Machine-learning estimates, not calculations

| compound | space group | case | method | result |
|---|---|---|---|---|
| bulk 2H-WS2 | - | Cu on W's site next to a vacancy of S | estimated HSE06 | binding energy of the complex formed via Cu_W(0) + v_S(0) → Cu_W–v_S(0) 1.27 eV |
| 4H-SiC | - | nearest-neighbor pair of a Fe interstitial and C replacing a Si atom | ML-HSE06 | complex binding energy for total charge 0 0.91 eV |
| wurtzite AlN | - | substitutional Ge on the Al site immediately neighbouring the Nb-on-Al substitution | estimated HSE06 | binding energy at E_F = the conduction band's bottom 0.87 eV |
| CuAu-I ordered InGaAs2 | P-4m2 | W on Ga's site next to a vacancy of As, an ordered alloy | ML-HSE06 | binding energy (positive if they attract) (between neutral defects) 0.36 eV |